Machine-learning estimates, not calculations

## monoclinic HfO2 (P21/c), Si on O's site next to interstitial H
ML-HSE06 hybrid DFT results
binding energy (positive if they attract) (Fermi level at the host's own trapped hole's level): -1.27 eV

## 4H-silicon carbide (P63mc, no. 186), interstitial N diffusion, q=-3
estimated HSE06 hybrid DFT results
migration barrier: 2.62 eV